Surrogate-model predictions

Q: What does ML-estimated r²SCAN+rVV10 give for Pd3B(001) covered by Y2C(10-14)?
A: The work of separation is 2.98 J/m².

Task: estimate the ML-estimated r²SCAN+rVV10 result for Co2FeAl(110) covered by ThSe(100).
Answer: work of separation 2.59 J/m²

Q: What does ML-estimated r²SCAN+rVV10 give for Rh(111) on Ta-ended Ta2N(0001) (ε-Fe2N structure) (remark: this method has passed no lab check, and failed one on pairs that react)?
A: The work of separation is 6.33 J/m².

Q: What does ML-estimated r²SCAN+rVV10 give for TiC(100) covered by TiSb2(110)?
A: The work of separation is 1.61 J/m².